Estimated by a model fitted to DFT

| Compound | Space group | Case | Functional | Remark | Result |
|---|---|---|---|---|---|
| cubic Sc2O3 | - | single Re atom replacing Sc directly beside P substituting for Sc | ML-estimated HSE06 | - | binding energy (positive if they attract) (Fermi level at the conduction band's bottom) 0.51 eV |
| monoclinic HfO2 | - | interstitial Cr paired with a Cr atom at an interstitial site | surrogate HSE06 | shallow levels aren't counted | 0/-1 thermodynamic level below the CBM 0.74 eV |
| litharge-type SnO | - | substitutional Mg on the Sn sublattice next to Mn at a Sn site | surrogate HSE06 | shallow levels aren't counted | ε(0/-1) measured down from the conduction band edge 0.32 eV |
| hexagonal La2O3 | P-3m1 | Ba at a La site next to C in place of one O atom | ML-estimated HSE06 | - | binding energy of the complex formed via Ba_La(-1) + C_O(0) → Ba_La–C_O(-1) 0.26 eV |
| CaF2 | Fm-3m | N_i defect adjacent to interstitial F | estimated HSE06 | - | pair binding energy for a Fermi level at mid-gap -0.11 eV |
| bixbyite In2O3 | Ia-3 | nearest-neighbor pair of the In vacancy and Hf in place of one In atom | ML-estimated HSE06 | shallow levels aren't counted | ε(+2/+1) referenced to the valence band edge 0.49 eV |
| HfSiO4 | I41/amd | Fe on Hf's site next to a vacancy of O | ML-HSE06 | shallow levels aren't counted | transition level above valence band (-1/-2) 4.41 eV |
| GaAs | F-43m | +3 state of interstitially diffusing Fe, zinc-blende | ML-HSE06 | - | migration barrier 1.03 eV |